Approximate values from a learned model for possibly hypothetical materials (not first-principles results):

Compound; Symmetry; Theory; Remark; Result
GaRhC2; P4/mmm; ML-r²SCAN; -; predicted band gap 0.0 eV
Ge(111) covered by Ti3Ga; -; ML-r²SCAN; -; interface energy 0.0 J/m²
a-TiO2-Sc2O3-SiO2 (16.3 mol% Sc2O3 and 12.8 mol% SiO2, balance TiO2); -; ML-r2SCAN with HSE06's shift; "a learned potential made the glass; this method failed a lab check"; predicted Tauc gap 4.2 eV
VSe2–single-layer MoSSe (Se side down) interface; -; ML-r2SCAN+rVV10 with HSE06 band edges; this method failed a lab check; electron barrier 1.4 eV
K2PbSnCl6; R3, no. 146; ML-r2SCAN+rVV10; without LO-TO splitting; highest zone-center phonon frequency 239 cm⁻¹
Na2GeTeO6; P-31c, no. 163; ML-r²SCAN; without LO-TO splitting; highest zone-center phonon frequency 717 cm⁻¹
MgScTaO5; P-1, no. 2; ML-r2SCAN+U; -; bulk modulus 135 GPa
Ca2Ni3Si2; C2/m, no. 12; ML-r²SCAN; -; plasma frequency 3.7 eV